Cr8PaSn8As7O48 in C2 by ML-r2SCAN+U -> hole effective mass mp* 10.3 m_0